# Values estimated by a neural network for materials that may not exist

When a phosphorus-on-beryllium antisite defect (PBe) in chalcopyrite BeGeP2 is calculated with ML-r²SCAN with HSE06 band edges (remark: further charges may be stable), the transition level above valence band (+1/0) is 1.43 eV.
When vanadium incorporated on the uranium sublattice in potassium uranate (K2UO4) in I4/mmm is calculated with ML-r²SCAN with HSE06 band edges (remark: further charges may be stable), the transition level above valence band (+1/0) is 1.49 eV.
We ran ML-r²SCAN+rVV10 with HSE06 band edges on the beryllium self-interstitial (Be_i) in MgBeSe2 in P-4m2 (remark: further charges may be stable) and found that its transition level above valence band (+1/0) is 2.89 eV.
We ran ML-HSE06 hybrid DFT on oxygen incorporated on the bismuth sublattice (OBi) in Sr2MgBiSb in Cmc2_1 (remark: further charges may be stable) and found that its transition level above valence band (+1/0) is 0.85 eV.